# Learned estimates of DFT results for possibly hypothetical materials

[ML-r2SCAN shifted to the HSE06 gap with spin–orbit coupling] orthorhombic BaGeSi2O6 (#63): predicted onset above band gap = 0.166 eV
[ML-r2SCAN shifted to the HSE06 gap] K4UO5 (Im-3m): predicted onset above band gap = 0.572 eV
[ML-r2SCAN shifted to the HSE06 gap] cubic Lu3Sc5O12 (#230): predicted onset above band gap = 0.593 eV
[ML-r2SCAN shifted to the HSE06 gap] orthorhombic Ba3BiO3Cl3 (#62): predicted onset above band gap = 0.027 eV